Crystal	Symmetry	Case	Theory	Remark	Result
NaSr3RuO6	R-3c	-	ML-r2SCANh	-	predicted band gap 2.6 eV
junction between AlGaAs (Al content 50%) and InGaP (In content 18.75%) on GaAs(001)	-	-	ML-HSE06+SOC	this method failed a lab check	hole barrier from the first layer into the second 0.1 eV
perovskite SrCeO3	-	at 300 K	ML-r2SCAN	-	isotopically pure lattice thermal conductivity 2.3 W/(m K)
interface between crystalline W3TiN4 and Al2O3, with 7 O/nm² at the interface	-	-	ML-r2SCAN	a learned potential made the glass	unrelaxed work of separation 3.4 J/m²
interface between crystalline Ru3Ir and HfO2	-	-	ML-r2SCAN	a learned potential made the glass	unrelaxed work of separation 1.5 J/m²
La4PdN2	Cmcm	-	ML-r2SCAN	-	energy of formation -1.1 eV/atom
CaTbS2 (calcium terbium sulfide)	No. 129	-	ML-r2SCAN+rVV10	-	bulk modulus 83 GPa
amorphous (Ta2O5)0.299(MgO)0.532(SiO2)0.169	-	-	an ML model of a learned potential	-	density 5.5 g/cm³